Rough figures, taken from calculations and perturbed at random

{"formula": "HfO2", "sg": "P21/c", "case": "S hopping via vacancies, monoclinic, on O's site, paired with a vacancy of O, charge 0", "xc": "approximate HSE06", "migration energy (within the (1 0 0) plane) [eV]": 3.08}